Approximate values from a learned model for known or invented materials (not first-principles results).

According to ML-r2SCAN+rVV10, SnTe(100) grown on BaSi$_{2}$O$_{5}$(100), fit 2 has a dipole-induced potential shift at the interface of 1.4 eV. At the ML-DFT-r2SCAN level, PuYLi$_{2}$S$_{4}$ (space group P2/m, #10) shows a maximum spin moment within an atomic sphere of 4.7 Bohr magnetons. At the ML-DFT-r2SCAN level, Ni$_{12}$B$_{5}$As (space group Immm, #71) shows a volume magnetization μ$_{0M}$ of 0.04 T. According to ML-DFT-r2SCAN, Fe$_{8}$Sc (space group I4/mmm, #139) has an elastic tensor component C$_{12}$ of 90 GPa.